{"formula": "Hf2Mn3AlSi6", "sg": "I4/mmm", "xc": "ML-r2SCAN meta-GGA", "ΘD [K]": 562}
{"formula": "tetragonal Cu2GaZn27Mn2Ca4", "sg": "I-4m2", "xc": "ML-r2SCAN meta-GGA", "ΘD [K]": 337}